Estimated by a model fitted to DFT

When substitutional In on the C sublattice diffusing with a C vacancy in TiC (rock-salt) is calculated with ML-r2SCAN, the migration energy is 5.35 eV.
We ran ML-estimated HSE06 on the nearest-neighbour configuration of K occupying one Al site and Na on the Al sublattice in wurtzite AlN and found that its complex binding energy with E_F at mid-gap is -1.08 eV.